Crystal  Method  Remark  Electron injection barrier [eV]
Pd(110) contact to monolayer Bi2Se3  ML-r²SCAN+rVV10 with HSE06 band edges  this method failed a lab check  -0.43
monolayer Sb2Te3 on Fe(110)  ML-r²SCAN+rVV10 with HSE06 band edges  this method failed a lab check  -0.25
RuO2(110) contact to monolayer ZrSe3  ML-r²SCAN+rVV10 with HSE06 band edges  this method failed a lab check  0.58
monolayer ZrS3 on Al(111)  ML-r²SCAN+rVV10 with HSE06 band edges  this method failed a lab check  0.08
monolayer SnS on PdTe2  ML-r²SCAN+rVV10 with HSE06 band edges  this method failed a lab check  1.31
Ti2CCl2 contact to monolayer HfS2  ML-r²SCAN+rVV10 with HSE06 band edges  this method failed a lab check  0.25
monolayer Sb2Te3 on Os(0001)  ML-r²SCAN+rVV10 with HSE06 band edges  this method failed a lab check  -0.22
ZrTe2 contact to monolayer Bi2Te3  ML-r²SCAN+rVV10 with HSE06 band edges  this method failed a lab check  -0.07
Pb(100) contact to monolayer SnS  ML-r²SCAN+rVV10 with HSE06 band edges  this method failed a lab check  0.83
Zn(10-10) contact to monolayer antimonene  ML-r²SCAN+rVV10 with HSE06 band edges  this method failed a lab check  0.79
Au(110) contact to monolayer ZrS3  ML-r²SCAN+rVV10 with HSE06 band edges  this method failed a lab check  0.11
monolayer ZrSe3 on ZrSiSe  ML-r²SCAN+rVV10 with HSE06 band edges  this method failed a lab check  0.41